# Learned estimates of DFT results (not first-principles results)

When AgCd2InS4 (Pmn21) is calculated with ML-DFT (r2SCAN), the estimated band gap is 1.26 eV.